Estimates for ideal, clean interfaces

P4$_{2}$/mnm MoO$_{2}$(100) deposited on P3$_{1}$21 BaZnO$_{2}$(0001) was studied in ML-r2SCAN+rVV10 (remark: this method failed a lab check: work of separation), where its W$_{sep}$ equals 1.04 J m⁻².
Within ML-r2SCAN+rVV10, P-3m1 PtTe$_{2}$(0001) deposited on Pnnm RuAs$_{2}$(010) (remark: this method failed a lab check: work of separation) is found to have a W$_{sep}$ of 0.63 J m⁻².